Estimates, from a fitted model

For each compound: ML-estimated band gap [eV]; ML-estimated volume per atom V₀ [Å³]
Ca3MnSe4: 2.8, 26
In5S6 (C2/m): 0.8, 23
LiScS1.8Te0.2: 2.3, 19.0
Rb2SnI5.96F0.04: 1.3, 43
AlGaAg2Te3O: 1.5, 25
Gd2CF2: 1.2, 15.8
Mo0.82W0.18S0.19Se1.81: 1.6, 19.9
Ca2.25Mg0.75HOsO6: 1.3, 11.3
Rb9AlBi4B2O15: 3.1, 19.0
NaZn3Te6Sb: 1.0, 30
RbEuI3: 2.7, 46
ZnMoPbF12: 3.9, 14.1
Si(TeO3)2: 4.6, 13.9
MgCr0.08Sc1.92S4: 2.8, 21
In0.61Ga0.39Bi0.0318As0.9682: 0.54, 26
Rb2Ca3(P2O7)2: 7.0, 15.0